Crystal  Space group  Functional  Remark  Result
glassy Al<sub>0.39</sub>Y<sub>0.31</sub>Ge<sub>0.3</sub>O<sub>1.65</sub>  -  an ML model of a learned potential  -  mass density (ρ) 4.0 g/cm³
Fm-3m NaF(100)/Fm-3m YN(100) heterointerface  -  ML-r²SCAN+rVV10 with HSE06 band edges  -  valence band offset (NaF relative to YN) -5.7 eV
Zn2MgGeSe4  I-42m  ML-DFT-r2SCAN  without LO-TO splitting  top zone-centre optical mode 267 cm^-1
glassy Si-H-C (18 at.% H and 11 at.% C, balance Si, ρ = 2.440 g/cm³)  -  ML-r²SCAN+rVV10  a learned potential made the glass  elastic modulus 124 GPa